# Machine-learning estimates for materials that may not exist

According to ML-r2SCAN with HSE06's shift, amorphous Se34W25Si22Zn19 oxide (remark: a learned potential made the glass; this method failed a lab check) has a predicted Tauc gap of 4.31 eV. At the ML-r2SCAN meta-GGA level, the (010) surface of ZrTi3Co4 (Imm2) shows a surface energy of 2.11 J/m2.